# Properties predicted by machine learning for known or invented materials

| formula | theory | remark | Schottky barrier to the conduction band [eV] |
|---|---|---|---|
| CdSe(111)A (F-43m) with a Co2Si(001) (Pnma) overlayer, lattice match 3 | ML-r2SCAN+rVV10 with HSE06 band edges | this method failed a lab check | 0.13 |